## amorphous Si96Al4 oxide
ML-r2SCAN with HSE06's shift results
remark: a learned potential made the glass; this method failed a lab check
estimated Tauc gap: 7.84 eV

## amorphous Si16S57Se27
ML-r2SCAN with HSE06's shift results
remark: a learned potential made the glass; this method failed a lab check
estimated Tauc gap: 2.07 eV

## amorphous 35.9Y2O3-53.8WO3-8.3GeO2-2.1Ta2O5 (mol%)
ML-r2SCAN with HSE06's shift results
remark: a learned potential made the glass; this method failed a lab check
estimated Tauc gap: 4.40 eV

## amorphous Al46Hf42Zr8Si4 oxynitride with 50% N
ML-r2SCAN with HSE06's shift results
remark: a learned potential made the glass; this method failed a lab check
estimated Tauc gap: 3.62 eV